ML-r2SCAN+rVV10 predicts that 1L-MoTe2 in contact with Pd (100) has a unrelaxed work of separation of 1.71 J/m².

ML-r2SCAN+rVV10 gives 1L-GeSe in contact with Sn (101) a unrelaxed work of separation of 0.51 J/m².

ML-r2SCAN+rVV10 predicts that 1L-WSe2 in contact with TiN (100) has a unrelaxed work of separation of 0.64 J/m².

ML-r2SCAN+rVV10 gives 1L-BiOI in contact with PdBi2 a unrelaxed work of separation of 0.29 J/m².

ML-r2SCAN+rVV10 predicts that 1L-SnS2 in contact with PdTe2 has a unrelaxed work of separation of 0.24 J/m².

ML-r2SCAN+rVV10 predicts that 1L-PtS2 in contact with VTe2 has a unrelaxed work of separation of 0.29 J/m².

ML-r2SCAN+rVV10 gives 1L-arsenene in contact with Sn (101) a unrelaxed work of separation of 0.39 J/m².

ML-r2SCAN+rVV10 gives 1L-PdS2 in contact with PdBi2 a unrelaxed work of separation of 0.39 J/m².